Rough figures, taken from calculations and perturbed at random

1. monoclinic HfO2, Zr_Hf-V_Hf complex: approximate HSE06 (remark: the host may rearrange around Zr_Hf–v_Hf(0); the host may rearrange around Zr_Hf–v_Hf(-1)) 0/-1 thermodynamic level (from VBM) 1.73 eV
2. wurtzite GaN, interstitial F atom adjacent to Be substituting for Ga: approximate HSE06 (remark: Be_Ga–F_i can rearrange into a lower defect) E(0/-1) − E_VBM 1.34 eV
3. Hf0.5Zr0.5O2 in hafnia's polar orthorhombic form, with Hf and Zr in alternate (001) planes, nearest-neighbor pair of interstitial H and a La_Zr substitution: approximate HSE06 energy of the 0/-2 transition above the valence band top 3.8 eV
4. 3C-SiC, vacancy on the C sublattice with B substituting for C as its nearest neighbour: approximate HSE06 thermodynamic +1/0 level above the valence band 2.05 eV